# Approximate values from a learned model for known or invented materials (not first-principles results)

Rb2NbSeBr5 [I4mm] was studied in ML-r²SCAN+rVV10, where its predicted energy gap equals 1.33 eV.

Interstitial H in Re2Se3S [P-1] was studied in an ML model of the study of a defect (r²SCAN+rVV10, against HSE06's band edges) (remark: further charges may be stable), where its E_form (mid-gap Fermi level, growth conditions favoring the defect) equals 1.48 eV.